Learned estimates of DFT results for real and hypothetical materials.

ML-r2SCAN+rVV10 run on PdNF [P-1] (remark: without LO-TO splitting) finished: highest Γ-point phonon frequency = 2350 cm⁻¹
ML-r2SCAN+rVV10 run on V2TiNa3Te6 [C2/m] finished: K0 = 39 GPa
ML-HSEsol run on Pb2GaKSe6 [Cc] finished: electronic dielectric constant = 7.1
ML-DFT (r2SCAN) run on La4V2O11 [C2221] finished: formation enthalpy = -3.4 eV per atom
ML-r2SCAN with HSE06 band edges run on ScGa3 on SiGe(110) (remark: this method failed a lab check) finished: electron Schottky barrier = 0.6 eV
ML-DFT (r2SCAN) run on amorphous Si51Al44Ti5 oxide (remark: a learned potential made the glass) finished: formation energy = -3.0 eV per atom
ML-r2SCAN+rVV10 run on RuSClOF6 [P-1] finished: formation enthalpy = -1.6 eV per atom
ML-hybrid DFT (HSE06) run on AlVO4 [I41/a], V on Al's site (remark: further charges may be stable) finished: acceptor ionization energy (0/-) = 3.3 eV
ML-r2SCAN+rVV10 run on a-Ca47Te38Se15 (at.%) (remark: a learned potential made the glass) finished: density ρ = 4.1 g/cc
ML-DFT (PBEsol) run on Zr4O3Tc5 [P4mm], (210) slab finished: surface energy = 2.3 J/m2
ML-r2SCAN+rVV10 run on CuP [Pbcn], (010) surface finished: surface energy = 0.9 J/m2
ML-DFT (r2SCAN) run on a-(SiO2)0.701(Y2O3)0.188(Al2O3)0.11 (remark: a learned potential made the glass) finished: low-frequency dielectric constant = 8
ML-r2SCAN+rVV10 run on KZnF3(100) deposited on GaSe(0001) [P63/mmc] (remark: this method failed a lab check) finished: W_sep = 0.4 J/m2
ML-r2SCAN+rVV10 run on WS2(0001) deposited on HgCdTe2(100) [zincblende (110)] (remark: this method failed a lab check) finished: W_sep = 0.2 J/m2
ML-r2SCAN+rVV10 with HSE06 band edges run on Be27PoS26 [F-43m], S vacancy, in the growth that favours it most (remark: further charges may be stable) finished: energy of defect formation with the Fermi level at the gap centre = 2.7 eV
ML-r2SCAN+rVV10 run on HgAg2SiTeSe3 [Cm] (remark: without LO-TO splitting) finished: highest Γ-point phonon frequency = 417 cm⁻¹